Neural-network predictions for materials that may not exist:

When Rh9Ru3CoFeZnTi (P31m, #157) is calculated with ML-r²SCAN, the formation energy with SOC is -0.20 eV per atom.